Learned estimates of DFT results.

formula & symmetry & case & functional & remark & result \\
\hline
CuGa2O3(OH) & P21/m & - & ML-HSE06 hybrid DFT & - & predicted band gap 3.0 eV \\
B2 Ba1 Ga2 O7 & R32, No. 155 & neutral oxygen vacancy, O-rich & ML-r2SCAN meta-GGA & - & formation energy E$_f$ 4.2 eV \\
Immm Na$_2$PtO$_2$(011)/P-42$_1$m BaSe$_3$(100) stack & - & - & ML-r2SCAN+rVV10 with HSE06 band edges & - & valence band offset E$_v$(Na$_2$PtO$_2$) − E$_v$(BaSe$_3$) 0.8 eV \\
amorphous Si$_{0.54}$Al$_{0.33}$La$_{0.06}$Y$_{0.07}$O$_{1.615}$N$_{0.103}$ & - & - & ML-HSE06 hybrid DFT & a learned potential made the glass & predicted energy gap including band tails 5.1 eV \\
Li2ZnBe2O4 & Cm & (100) surface & ML-r2SCAN meta-GGA & - & E$_{surf}$ 1.0 J m⁻² \\
S1 Sc6 Te2 & P-62m, No. 189 & (11-23) face & ML-r2SCAN meta-GGA & - & E$_{surf}$ 1.0 J m⁻² \\
Hf1 N4 Si1 W1 & Imma, No. 74 & (0 0 1) face & ML-r2SCAN meta-GGA & - & E$_{surf}$ 1.4 J m⁻² \\
amorphous 85.7SiO$_2$-9.7La$_2$O$_3$-4.6Al$_2$O$_3$ (mol%) & - & - & ML-r2SCAN meta-GGA & a learned potential made the glass & formation energy -3.1 eV atom⁻¹ \\
Ge1 O6 Te2 & C2/c, No. 15 & - & ML-r2SCAN meta-GGA & - & predicted band gap 4.0 eV \\
Ge$_{0.5}$Si$_{0.5}$/AlAs heterostructure, pseudomorphic on In$_{0.625}$Al$_{0.375}$As(001) & - & - & ML-HSE06 with spin–orbit coupling & this method failed a lab check & valence band offset E$_v$(Si$_{0.5}$Ge$_{0.5}$) − E$_v$(AlAs) 0.8 eV \\
amorphous Si$_{41}$B$_{48}$N$_{11}$ (density 2.535 g/cm³) & - & - & ML-r2SCAN+rVV10 & a learned potential made the glass & modulus of elasticity 188 GPa \\
Al3 B1 C1 & Pnma, No. 62 & (1 0 2) face & ML-r2SCAN meta-GGA & - & ionization potential (IP) 3.9 eV \\
Co3 La1 & R-3m, No. 166 & - & ML-DFT (PBEsol) & - & G 28 GPa \\
Li(110)/ZnO(11−20) & - & - & ML-r2SCAN+rVV10 with HSE06 band edges & - & n-SBH -0.3 eV \\
Co1 Fe2 Rh1 & P-1, No. 2 & - & ML-PBEsol with spin–orbit coupling & - & bulk resistivity at room temperature 7 μΩ-cm \\
Sr9Te6As16S3 & P-6 & (0001) surface & ML-r2SCAN meta-GGA & - & E$_{surf}$ 0.4 J m⁻² \\
LaMg3Sc4B4 & Pmma & - & ML-r2SCAN meta-GGA & - & bulk elastic modulus 69 GPa \\
CdTe(001) contacted by ErSb & - & - & ML-r2SCAN meta-GGA & - & interfacial energy σ -0.1 J m⁻² \\
La2Ni2Sb & P4/mbm & - & ML-r2SCAN meta-GGA & - & E$_{form}$ -0.6 eV atom⁻¹ \\
Ir1 La1 Sc2 & Fm-3m, No. 225 & - & ML-r2SCAN+rVV10 & - & bulk elastic modulus 79 GPa \\
amorphous 71ZrO$_2$-29La$_2$O$_3$ (mol%) & - & - & ML-r2SCAN+rVV10 & a learned potential made the glass & material density 5.8 g/cm^3 \\
SrTi$_{0.5}$Zr$_{0.5}$O$_3$/LaSc$_{0.5}$Al$_{0.5}$O$_3$ heterostructure, pseudomorphic on BiInO$_3$(001) & - & - & an ML model of a dielectric-dependent hybrid with spin–orbit coupling & this method failed a lab check & conduction band offset E$_c$(LaAl$_{0.5}$Sc$_{0.5}$O$_3$) − E$_c$(SrZr$_{0.5}$Ti$_{0.5}$O$_3$) 1.6 eV \\
amorphous 61.2Al$_2$O$_3$-27.6TiO$_2$-11.2Y$_2$O$_3$ (mol%) & - & - & ML-r2SCAN+rVV10 & a learned potential made the glass & material density 3.6 g/cm^3 \\
I6 Na1 Pb2 Tl1 & R3, No. 146 & - & ML-HSE06 hybrid DFT & - & predicted band gap 3.0 eV \\